Estimated by a model fitted to DFT

compound; system; functional; energy barrier for diffusion (excluding formation) [eV]
ZnTe; Hf(Zn) diffusing via V(Zn), q = -2, zinc-blende; ML-estimated r2SCAN; 1.53